Surrogate-model predictions

With ML-r2SCAN+rVV10, we obtain for ZrRh$_{3}$(100) on a Ni$_{3}$Si(100) substrate a work of separation of 4.87 J/m².
Calculations on NdPt$_{2}$(110) on a HfMo$_{2}$(100) substrate with ML-r2SCAN+rVV10 yield a work of separation of 4.34 J/m².
With ML-r2SCAN+rVV10, we obtain for Au(111) on an Yb(100) substrate a work of separation of 2.79 J/m².
With ML-r2SCAN+rVV10, we obtain for P21/m ZrTe3(001) on P3m1 CuScS2(11-20) (remark: this method failed a lab check: work of separation) a work of separation of 0.37 J/m².
With ML-r2SCAN+rVV10, we obtain for Cu3Au(111) on LiGaO2(010) (β-NaFeO2 structure) (remark: this method failed a lab check: a work of adhesion's change between two substrates) a work of separation of 1.07 J/m².
Calculations on Au(100) on a CuPN$_{2}$(101) substrate with ML-r2SCAN+rVV10 (remark: this method failed a lab check: work of separation) yield a work of separation of 2.01 J/m².
Calculations on the interface between Ir(111) and Hf-terminated orthorhombic perovskite-type SrHfO$_{3}$(101) with ML-r2SCAN+rVV10 (remark: this method failed a lab check: a work of adhesion's change between two substrates) yield a work of separation of 1.57 J/m².
With ML-r2SCAN+rVV10, we obtain for Cmcm ScGe(010) on Fm-3m Co2MnSi(211) a work of separation of 3.19 J/m².
With ML-r2SCAN+rVV10, we obtain for SrSn(111) on a ZrS$_{2}$(0001) substrate (remark: this method failed a lab check: work of separation) a work of separation of 0.98 J/m².
With ML-r2SCAN+rVV10, we obtain for Ti$_{5}$Se$_{4}$(100) on an Os(0001) substrate a work of separation of 2.62 J/m².
With ML-r2SCAN+rVV10, we obtain for SrHg(111) on a SnSe(100) (Pnma) substrate (remark: this method failed a lab check: work of separation) a work of separation of 0.94 J/m².
Calculations on CuBS$_{2}$(101) on a BaCO$_{3}$(001) substrate with ML-r2SCAN+rVV10 yield a work of separation of 0.58 J/m².
With ML-r2SCAN+rVV10, we obtain for Pm-3m NbO(100) on Cmcm CrB(010) a work of separation of 6.37 J/m².
Calculations on Ni$_{3}$P(101) on a Ca$_{3}$VN$_{3}$(010) substrate with ML-r2SCAN+rVV10 (remark: this method failed a lab check: work of separation) yield a work of separation of 1.97 J/m².
With ML-r2SCAN+rVV10, we obtain for Ni$_{3}$C(01$\bar{1}$2) on an Ag$_{3}$Sn(001) substrate a work of separation of 2.83 J/m².
Calculations on Rb$_{2}$HgO$_{2}$(101) on a CaBr$_{2}$(110) substrate with ML-r2SCAN+rVV10 yield a work of separation of 0.21 J/m².
Calculations on Pm-3m Sr3SnO(110) on P42/nmc ZrO2(100) with ML-r2SCAN+rVV10 (remark: this method failed a lab check: work of separation) yield a work of separation of 1.29 J/m².
With ML-r2SCAN+rVV10, we obtain for the interface between V(110) and orthorhombic perovskite-type YAlO$_{3}$(100) (remark: this method failed a lab check: a work of adhesion's change between two substrates) a work of separation of 2.33 J/m².
Calculations on CoPt(100) on a Ba$_{4}$As$_{2}$O(001) substrate with ML-r2SCAN+rVV10 (remark: this method failed a lab check: work of separation) yield a work of separation of 1.81 J/m².
With ML-r2SCAN+rVV10, we obtain for Pr(0001) on a rhombohedral Ga$_{2}$O$_{3}$(01$\bar{1}$2) substrate (remark: this method failed a lab check: work of separation) a work of separation of 2.31 J/m².
With ML-r2SCAN+rVV10, we obtain for NiAl(110) on W2B(101) (CuAl2 structure) (remark: this method has passed no lab check, and failed one on pairs that react) a work of separation of 4.01 J/m².
Calculations on Cr$_{3}$C$_{2}$(100) on a hexagonal NbN(10$\bar{1}$0) substrate with ML-r2SCAN+rVV10 yield a work of separation of 3.88 J/m².
Calculations on Re(0001) on a NbGe$_{2}$(10$\bar{1}$1) substrate with ML-r2SCAN+rVV10 yield a work of separation of 3.81 J/m².
With ML-r2SCAN+rVV10, we obtain for KrF$_{2}$(101) on a Pr$_{2}$O$_{2}$S(01$\bar{1}$1) substrate a work of separation of 2.42 J/m².
With ML-r2SCAN+rVV10, we obtain for Ir(100) on an YGe(001) substrate a work of separation of 4.05 J/m².
Calculations on Cu(111) on a tetragonal MoO$_{2}$(100) substrate with ML-r2SCAN+rVV10 yield a work of separation of 1 J/m².
With ML-r2SCAN+rVV10, we obtain for GaAs(100) on a PdSe$_{2}$(001) substrate a work of separation of 0.57 J/m².
With ML-r2SCAN+rVV10, we obtain for CaPtO$_{3}$(010) on a Ba$_{2}$TiO$_{4}$(001) substrate a work of separation of 2.44 J/m².
Calculations on Sr$_{3}$GeO(100) on a cubic CdS(110) substrate with ML-r2SCAN+rVV10 yield a work of separation of 1.62 J/m².
Calculations on Pd(111) on La2SiO5(−101) (X1 oxyorthosilicate structure) with ML-r2SCAN+rVV10 (remark: this method failed a lab check: a work of adhesion's change between two substrates) yield a work of separation of 1.22 J/m².
Calculations on the interface between Re(0001) and B-terminated aluminium diboride-type MgB$_{2}$(0001) with ML-r2SCAN+rVV10 (remark: this method has passed no lab check, and failed one on pairs that react) yield a work of separation of 6.03 J/m².
With ML-r2SCAN+rVV10, we obtain for Im-3m Nb(100) on P21/c TaON(100) (remark: this method failed a lab check: work of separation) a work of separation of 2.78 J/m².